## Al6AgSr (P4/mmm)
ML-r2SCAN results
E_f: -0.20 eV/atom

## RhNaKF6 (P312)
ML-r2SCAN results
E_f: -2.40 eV/atom